Output of a DFT surrogate for materials that may not exist (not simulated directly)

crystal & space group & functional & result \\
\hline
Ti2Nb2IrPd3 & No. 9 & ML-DFT-r2SCAN & predicted band gap 0.00 eV \\
Ru(0001)/SiC(11−20) (4H type) & - & ML-r2SCAN+rVV10 with HSE06 band edges & n-type Schottky barrier 1.61 eV \\